However they are worded, all statements below give machine-learned estimates of the named method's results, not calculations or measurements. Some random noise has been added.

[ML-predicted r2SCAN] The relaxed separation energy per unit area for the Sb(0001)/LaPO4(010) (monazite structure) boundary decorated with 10.0 atoms/nm² of H (remark: not checked against measurements) is about 0.1 J/m².
Our ML-predicted r2SCAN+rVV10 estimate of the work of separation (relaxed separated slabs minus the joined interface, per unit area, with the impurity on its preferred side) for Ag(111) on fluorite-type NiSi2(111) with 1.0e15 Mg atoms per square centimetre where the two meet (remark: this method has passed no lab check, and failed one on pairs that react) is 2.1 J/m².
Within the ML-predicted r2SCAN approximation, the separation energy per unit area (after relaxation, impurity kept on the side that minimizes the energy) for the Os(0001)/corundum-type Al2O3(0001) interface after the addition of Cl at a dose of 8.9e14 cm^-2 (remark: not checked against measurements) takes the value 0.4 J/m2.
Within the ML-predicted r2SCAN+rVV10 approximation, the relaxed film-substrate work of separation for the Cu3Au(111)/Co-ended CoSi(111) (FeSi structure) junction incorporating an amount of S equivalent to 0.25 ML (remark: this method has passed no lab check, and failed one on pairs that react) takes the value 1.52 J/m2.
With exchange and correlation described by ML-predicted r2SCAN, the relaxed work of separation (cost per unit area of detaching the film, with the impurity on the more favourable face) for Ir(001) bonded to pseudobrookite-type Ta3N5(011) with 1.25 ML of F in between (remark: not checked against measurements) is 1.78 J/m2.
Evaluating the relaxed separation work for Ta(110) deposited over C at a coverage of 1/4 ML on polar orthorhombic hafnia-type HfO2(110) (remark: this method failed a lab check: a work of adhesion's change between two substrates) with ML-predicted r2SCAN+rVV10 gives 2.4 J/m2.
Turning to a layer of Rh(111) on a substrate of SiO2(111) (α-cristobalite structure) with a sheet density of 9.5e14 Cr atoms per cm² sandwiched between them (remark: not checked against measurements), the ML-predicted r2SCAN relaxed film-substrate work of separation amounts to 1.6 J/m².
Within the ML-predicted r2SCAN+rVV10 approximation, the relaxed separation work for a layer of Au(111) on a substrate of BaO-ended BaZrO3(001) (cubic perovskite structure) with a sheet density of 9.7e14 C atoms per cm² sandwiched between them (remark: this method failed a lab check: a work of adhesion's change between two substrates) takes the value 0.9 J/m2.
Method: ML-predicted r2SCAN; property: work of separation; structure: an interface holding N at a coverage of 1 ML between Cd(0001) and B-ended aluminium diboride-type ScB2(11-21) (remark: not checked against measurements); value: 0.9 J/m².
The ML-predicted r2SCAN+rVV10 data give the work of adhesion (energy per area to part the interface into relaxed surfaces, leaving the impurity where the energy is lower) for the TiN(001)/molybdenum disilicide-type WSi2(001) junction incorporating N impurities at 4.9e14 cm⁻² (remark: this method has passed no lab check, and failed one on pairs that react) as 1.9 J/m2.
